Surrogate-model predictions

Calculations on Fm-3m PbS(110) on Fm-3m Rb2Te(111) with ML-predicted r2SCAN+rVV10 yield a work of separation of 0.35 J/m². With ML-predicted r2SCAN+rVV10, we obtain for Cd (0001)/ThN (111) a work of separation of 2.05 J/m². Calculations on C2/m Ta2Te3(20-1) on I4/mcm KInTe2(110) with ML-predicted r2SCAN+rVV10 (remark: this method failed a lab check: work of separation) yield a work of separation of 0.25 J/m². Calculations on Rh (001)/C (111) (diamond type) with ML-predicted r2SCAN+rVV10 (remark: this method failed its lab check) yield a work of separation of 2.89 J/m². With ML-predicted r2SCAN+rVV10, we obtain for P4/mmm Ba2Nb5O9(001) on P4/mbm Mo3B2(201) a work of separation of 1.72 J/m². With ML-predicted r2SCAN+rVV10, we obtain for SmRh (110)/LiNbO2 (0001) (remark: this method failed a lab check: work of separation) a work of separation of 1.53 J/m². Calculations on Fd-3m LaRu2(100) on P6/mmm VB2(10-11) with ML-predicted r2SCAN+rVV10 yield a work of separation of 3.46 J/m². Calculations on CrO2 (100)/TmOI (001) with ML-predicted r2SCAN+rVV10 (remark: this method failed a lab check: work of separation) yield a work of separation of 0.28 J/m². With ML-predicted r2SCAN+rVV10, we obtain for CoPt (001)/VIr3 (111) a work of separation of 4.99 J/m². Calculations on I4/mmm Li2CN2(101) on P63/mmc MoSe2(0001) with ML-predicted r2SCAN+rVV10 yield a work of separation of 0.3 J/m². With ML-predicted r2SCAN+rVV10, we obtain for BaGeF6 (11-20)/CdZnTe2 (001) [zincblende (100)] a work of separation of 0.31 J/m². With ML-predicted r2SCAN+rVV10, we obtain for Ir (111)/SiO2 (111) (α-cristobalite type) (remark: this method failed a lab check: a work of adhesion's change between two substrates) a work of separation of 0.77 J/m².